ML-r2SCAN+rVV10 with HSE06 band edges gives monolayer PtSe2 on Tl(10-10) (remark: this method failed a lab check) an electron barrier of 0.62 eV.
ML-DFT-r2SCAN gives the Ga–BP(001) interface an interface energy of 0.91 J/m².